Rough figures, taken from calculations and perturbed at random

Task: estimate the approximate HSE06 result for La at the Hf position complexed with C at the O position in monoclinic HfO2.
Answer: (3+/2+) CTL above the VBM 2.84 eV